Machine-learning estimates, not calculations

## Co2B (101) grown on RbO (001)
surrogate r2SCAN+rVV10 results
remark: this method failed a lab check: work of separation
ideal work of separation: 0.4 J/m²

## Ag(001) on B-ended TiB2(0001) (aluminium diboride structure)
surrogate r2SCAN+rVV10 results
remark: this method has passed no lab check, and failed one on pairs that react
ideal work of separation: 2.8 J/m²

## hexagonal NbN (10-11) grown on CaGeN2 (110)
surrogate r2SCAN+rVV10 results
remark: this method failed a lab check: work of separation
ideal work of separation: 3.2 J/m²

## Mo2B (101) covered by Fe (110)
surrogate r2SCAN+rVV10 results
remark: this method has passed no lab check, and failed one on pairs that react
ideal work of separation: 4.7 J/m²

## IrO2 (100) grown on TmAu (110)
surrogate r2SCAN+rVV10 results
ideal work of separation: 4.1 J/m²

## BP (110) grown on Ag2O3 (010)
surrogate r2SCAN+rVV10 results
ideal work of separation: 4.7 J/m²

## Al(001) on LaAlO3(11−20) (rhombohedral perovskite structure)
surrogate r2SCAN+rVV10 results
remark: this method failed a lab check: a work of adhesion's change between two substrates
ideal work of separation: 1.3 J/m²

## β-silicon nitride-type Si3N4 (10−10) covered by Co (0001)
surrogate r2SCAN+rVV10 results
remark: this method failed its lab check
ideal work of separation: 2.6 J/m²

## Fm-3m Ni(100) on Fm-3m K2PdCl6(100)
surrogate r2SCAN+rVV10 results
remark: this method failed a lab check: work of separation
ideal work of separation: 0.7 J/m²

## Zr2InN (0001) grown on LaOBr (001)
surrogate r2SCAN+rVV10 results
remark: this method failed a lab check: work of separation
ideal work of separation: 0.6 J/m²

## HfRu (110) grown on Ba2MgWO6 (110)
surrogate r2SCAN+rVV10 results
remark: this method failed a lab check: work of separation
ideal work of separation: 2 J/m²

## Pnma SrZnO2(001) on R-3m Ba2NF(0001)
surrogate r2SCAN+rVV10 results
ideal work of separation: 1.3 J/m²